Estimates, from a fitted model

Columns: ML-estimated highest phonon frequency [cm⁻¹]; ML-estimated atomic volume [Å³]; ML-estimated Hill shear modulus [GPa]
NaOs2O4 688 11.56 57
Na$_{2}$PtN$_{2}$ 806 14.01 37.0
BaAlPO$_{5}$ 1167 14.00 41.6
Sc$_{3}$VO$_{4}$F$_{6}$ 892 12.52 44.6
La$_{2}$Mn$_{3}$GdO$_{8}$ 626 12.87 67
Ta$_{6}$Fe$_{4}$PO$_{22}$ 969 11.66 74
Ti$_{3}$C$_{2}$O 669 10.21 165
cubic erbium trihydride 1501 9.17 56
BrCdLiO$_{4}$ 790 14.23 19.7
magnesium hexafluoroantimonate (MgSb$_{2}$F$_{12}$) (P$\bar{1}$) 721 13.56 19.4
B4H 2319 8.13 97
Fe1.78Ga1.22O4 677 10.68 63
RbAg(CN)$_{2}$ 2209 24.9 6.3
Zn$_{2}$Si 263 17.36 51
NaNbV2O8 979 13.65 31.2
NaMgO2 643 10.82 62
RhO$_{2}$F$_{3}$ 894 13.03 13.9
Rb2NaGa0.99Cr0.01F6 527 14.86 26.9
Y$_{3}$PbC 391 23.2 65
KFe$_{2}$Se$_{2.8}$S$_{0.2}$ 336 25.0 10.6
Gd$_{2}$O$_{2}$RuN$_{2}$ 744 13.07 77
W5Se6S4 413 19.24 39.0
Bi(AlO$_{2}$)$_{3}$ 944 11.82 63
Cs3PrI6 (Fm-3m, #225) 133 52.4 4.76
Rb$_{2}$Ca(GeO$_{3}$)$_{2}$ 850 16.40 32.1
AgTe$_{2}$I 161 32.6 9.9
Tl2ClO3 663 17.78 17.4
BaSr$_{2}$Ti$_{2}$TeO$_{10}$ 821 13.06 70
Sr$_{3}$CdNb$_{2}$O$_{9}$ 824 13.60 59
LiGaMo$_{2}$O$_{6}$ 806 10.36 75
Li$_{2}$Mn$_{3}$FeS$_{8}$ 405 18.18 25.4